According to ML-r²SCAN, CuNiSnSe$_2$S$_2$ (space group No. 3) has a largest spin moment within a sphere of 1.21 μB. At the ML-r²SCAN level, ZnCrFeAu5 (space group P-6m2) shows a spin polarisation at Fermi level of -13 %.